LuCsSeO in Pnma by ML-r2SCAN+rVV10 => electron effective mass 0.51 electron masses
rhombohedral Bi(01-12) grown on tetragonal Ta2Ni(211) by ML-r2SCAN+rVV10 (remark: this method failed a lab check) => work of separation 2.47 J/m²
Ta3V7Si6 in P-62m by ML-DFT-r2SCAN => formation energy -0.58 eV per atom
amorphous In63Zn23Ti14 oxide by ML-r2SCAN+rVV10 (remark: a learned potential made the glass) => density 6.29 g/cm³
Al3Hf (1 0 0) surface in P4/mmm by ML-DFT-r2SCAN => surface energy 1.66 J/m²
Sr3Zn3Ga4B4 in P-3 by ML-DFT-r2SCAN => plasma frequency 3.76 eV
ordered Zr0.5Ti0.5Ta2O7 in I4/mmm by ML-DFT-r2SCAN => hole mass 2.44 m_e
N3H12NaLiIn7TiF30 in P1 by ML-DFT-HSE06 => estimated band gap 5.22 eV
tetragonal PbTiO3(100)/distorted antiperovskite Ca3AsN(001), lattice match 2 by ML-r2SCAN+rVV10 with HSE06 band edges => valence offset (film less substrate) -2.41 eV
CaSn2F6 in P3, (10-11) surface by ML-DFT-r2SCAN => surface energy 0.28 J/m²
amorphous Si92Al8 oxynitride with 26% N by an ML model of a learned potential => density 2.51 g/cm³
WBe3N4 in P6_3mc, W self-interstitial (W_i) by ML-DFT-HSE06 (remark: further charges may be stable) => transition level above valence band (0/-1) 3.49 eV
TlSbO3 in R-3 by ML-r2SCAN+rVV10 => shear modulus 23.0 GPa
junction between SrxPb1−xSnO3 (x = 0.5) and SrSnO3, coherently strained to (001)-oriented YInO3 by an ML model of a dielectric-dependent hybrid with spin–orbit coupling (remark: this method failed a lab check) => electron barrier from the first layer into the second -0.09 eV
In3Tm5 in C2/m, Tm vacancy diffusion, path: the easiest by ML-r2SCAN on a learned potential's paths => migration barrier 0.79 eV
hexagonal Ta4AlC3(0001) grown on cubic SrTiO3(100) by ML-r2SCAN+rVV10 (remark: this method failed a lab check) => work of separation 2.69 J/m²
SnCoHfP4O15 in P-1 by ML-r2SCAN+U+rVV10 => static dielectric constant 7.3
C20H14ClNO2 in P-1 by ML-DFT-r2SCAN => static dielectric constant 4.09
amorphous Nb48Si34Ge18 oxide by ML-r2SCAN+rVV10 (remark: a learned potential made the glass) => formation energy -2.68 eV/atom
Bi2PN in P1, (1-11) surface by ML-RPBE => adsorption energy of OH by RPBE -0.17 eV
Al4P6S18 in C2, Br atom occupying a S lattice site (Br_S), at the chemical potential limit most favorable to the defect by ML-r2SCAN+rVV10 with HSE06 band edges (remark: further charges may be stable) => formation energy with Fermi level in mid gap 1.50 eV
Rb3Sb (1 1 0) surface in Fm-3m, from the bulk band edges by ML-DFT-HSE06 => ionization energy 2.70 eV
Cr5ZrP3 in P2_1/m by ML-DFT-r2SCAN => plasma frequency 1.44 eV
Ag2Au5Sn in I4/mmm by ML-DFT-r2SCAN => estimated band gap 0.00 eV